## RbKH2Br4 in I422, at 300 K
ML-r2SCAN+rVV10 results
four-phonon scattering as a percentage of all scattering of heat-carrying phonons: 23

## H8C8BrOF in P2_1, calculated at 300 K
ML-r2SCAN results
four-phonon scattering as a percentage of all scattering of heat-carrying phonons: 20

## Li2MgMo2O8 in P-1, calculated at 300 K
ML-r2SCAN+U results
four-phonon scattering as a percentage of all scattering of heat-carrying phonons: 16

## Sc2CdS4 thiospinel, calculated at 300 K
ML-r2SCAN+rVV10 results
four-phonon scattering as a percentage of all scattering of heat-carrying phonons: 8